# Learned estimates of DFT results

| Crystal | Space group | System | Theory | Remark | Result |
|---|---|---|---|---|---|
| Zr2Co3Ni | P63/mmc | (10-11) surface | ML-r²SCAN | - | surface energy per unit area 2.31 J m-2 |
| YbZnH3 | No. 221 | - | ML-PBEsol with spin–orbit coupling | - | electron-phonon resistivity at 300 K 16.8 μΩ cm |
| La6Th4Zn2C3 | No. 14 | - | ML-r²SCAN | - | formation energy per atom -0.24 eV per atom |
| La4Sc6O15 | No. 15 | - | ML-r²SCAN | - | direction-averaged phonon thermal conductivity of the isotopically pure crystal at 300 K from the Boltzmann transport equation with r2SCAN 2.58 W/(m K) |
| Na10Ge7S19 | No. 2 | - | ML-r2SCAN+rVV10 | - | formation energy per atom -0.92 eV per atom |
| In2AlAs3 | No. 5 | - | ML-HSEsol | - | εs 12.6 |
| Sr4DyO5 | No. 166 | - | ML-r²SCAN | - | bulk modulus K 107 GPa |
| P63/mmc Sr(0001) on Fm-3m GeTe(100) | - | - | ML-r2SCAN+rVV10 | this method failed a lab check | interfacial work of separation 1.49 J m-2 |
| BaAgSb (10-12) covered by NdB3O6 (10-1) | - | - | ML-r2SCAN+rVV10 | this method failed a lab check | interfacial work of separation 0.66 J m-2 |
| ScAl2Zn3Ga3Rh4 | R-3 | - | ML-r²SCAN | - | ħω_p 4.06 eV |
| GeSi15 | P-1 | - | ML-r²SCAN | - | electron effective mass m* 0.33 m_0 |
| AgMg (110) bonded to KCl (110) (rock salt type) | - | - | ML-r2SCAN+rVV10 | this method failed a lab check | interfacial work of separation 0.37 J m-2 |
| bilayer Sb2S2O | - | - | ML-r2SCAN+rVV10 | this method failed a lab check | work of adhesion 0.352 J m-2 |
| Fm-3m CdF2(111) on R-3m RbDyO2(10-14) | - | - | ML-r2SCAN+rVV10 with HSE06 band edges | 4f levels left out | barrier height for holes going from CdF2 to RbDyO2 -3.22 eV |
| amorphous 29.9Ta2O5-54SiO2-16.1Lu2O3 (mol%) | - | - | ML-r2SCAN+rVV10 | a learned potential made the glass | gravimetric density 5.99 g/cc |
| amorphous 41.6Al2O3-54HfO2-4.4La2O3 (mol%) | - | - | ML-r2SCAN+rVV10 | a learned potential made the glass | elastic modulus 144 GPa |
| Zn7Ag14Sn8Te17Se14 | No. 47 | - | ML-r2SCAN+rVV10 | - | shear modulus μ 14.6 GPa |
| ordered Hf0.75Zr0.25InS2 | No. 123 | - | ML-QSGW | - | estimated VBM–CBM gap 0.10 eV |
| AuGeSe2 | No. 166 | - | ML-r2SCAN+rVV10 | - | estimated VBM–CBM gap 0.00 eV |
| K2TlBSe3 | No. 11 | - | ML-r2SCAN+rVV10 | - | electron effective mass m* 0.89 m_0 |
| W (110) bonded to TaN (001) (rock salt structure) | - | - | ML-r2SCAN+rVV10 | this method failed a lab check | interfacial work of separation 3.99 J m-2 |
| CaYSc2Se4 | No. 10 | - | ML-r²SCAN | - | orientation-averaged linear expansion coefficient α(300 K) 13.8 ×10⁻⁶ K⁻¹ |
| Y3Mn2Sb3O14 | No. 166 | - | ML-r2SCAN+U | - | formation energy per atom -2.64 eV per atom |
| C8H9BrOS | P-1 | (001) surface | ML-r2SCAN+rVV10 | - | IP 5.30 eV |